{"formula": "GdIrO5Ru", "sg": "P-1", "case": "T = 300 K", "xc": "ML-r2SCAN", "median phonon group velocity (heat-carrying modes) [km s⁻¹]": 2.8}